Surrogate-model predictions

At the surrogate hybrid DFT (HSE06) level, S on O's site next to interstitial H in MgO in Fm-3m (remark: shallow levels aren't counted) shows a transition level ε(1+/1−) measured down from the CBM of 1.53 eV.